All values below are estimates from a machine-learned model of what the named method would give, not calculations or measurements. Some random noise has been added.

The ML-HSE06 prediction for the incremental binding energy (separate cluster and interstitial minus the combined complex, all neutral) of the complex formed when an extra Pt atom between lattice sites joins the dopant-decorated vacancy In2V in Si is 3.5 eV.
In the case of an extra Pd atom between lattice sites in the interfacial region of YCu2/SiGe(001) (remark: an idealized interface), the interface segregation energy (referenced to the dopant inside the semiconductor, negative if the best interface site attracts it) from ML-r2SCAN is -2.4 eV.
The ML-HSE06 functional places the complex binding energy (sum of the two neutral formation energies minus that of the neutral pair) for an extra C atom between lattice sites next to the As-on-O substitution in GeO2 (P3121) at about 0.8 eV.
The ML-r2SCAN value of the relaxed work of separation (impurity left on the energetically preferred surface) for a film of W(110) on orthorhombic perovskite-type LaScO3(100) with N at 13.1 atoms per nm² at the interface (remark: not checked against measurements) is 0.2 J/m2.
The value we adopt for the ML-HSE06 pair binding energy (neutral charge states, negative if unbound) of the 1NN complex of a single Nb atom replacing Ga with a vacancy left by a missing Zn atom in InGaZnO4 (P2/m) is 4.2 eV.
Question: For a complex of the Ag_i defect and Ru occupying one Si site at nearest-neighbour separation in Si (Fd-3m), what is the pair binding energy (energy of the isolated neutral defects minus that of the neutral pair) in ML-HSE06? Answer: 2.19 eV.
The ML-HSE06 functional places the defect-defect binding energy for Mn on the Mg sublattice adjacent to substitutional In on the Mg site in rock-salt MgO (remark: all defects neutral) at about 1.4 eV.
The ML-HSE06 value of the total cluster binding energy for a vacancy decorated with three Sn and one As on adjacent substitutional sites in Si (Fd-3m) (remark: all defects neutral) is 4.0 eV.
The defect binding energy (pair and separate parts all uncharged, positive means bound) for the Te_Si substitutional defect and Nb at an interstitial site in adjacent positions in the silicon lattice, according to ML-HSE06, is about 0.55 eV.
For the relaxed work of separation for Pd(001) on NaTaO3(120) (orthorhombic perovskite structure) with an amount of O equivalent to 1/2 ML where the two meet (remark: this method failed a lab check: a work of adhesion's change between two substrates), the ML-r2SCAN+rVV10 value is 0.8 J/m2.
If you need the dopant segregation energy for an extra Ni atom between lattice sites sitting between the Al film and the Si(111) surface (remark: an idealized interface), ML-r2SCAN gives -1.84 eV.
The value we adopt for the ML-HSE06 binding energy of a complex of a single Sc atom replacing Al and the C interstitial at nearest-neighbour separation in θ-Al2O3 (remark: all defects neutral) is 0.9 eV.
Question: For an interstitial Hf atom and vanadium substituting for Si side by side in SiGe, ordered as zinc blende (the real alloy is random) (remark: all defects neutral), what is the defect-defect binding energy in ML-HSE06? Answer: about 1.8 eV.
Based on ML-HSE06, the pair dissociation energy (energy needed to split the neutral pair into isolated neutral defects) for a pair of adjacent defects in ZnO comprising an extra F atom between lattice sites and substitutional Ru on the Zn site is estimated at about 3.2 eV.
The ML-r2SCAN value of the relaxed adhesion energy (work per area to split the interface, minimized over which surface keeps the impurity) for Cd(0001) deposited over Al impurities at 6.1e14 cm⁻² on baddeleyite-type ZrO2(111) (remark: not checked against measurements) is 0.93 J/m2.
[ML-r2SCAN+rVV10] The relaxed separation energy per unit area for ZrN(001) (rock salt structure) covered first with N at 0.80 monolayer coverage and then with Ag(111) (remark: this method has passed no lab check, and failed one on pairs that react) is 0.8 J/m2.
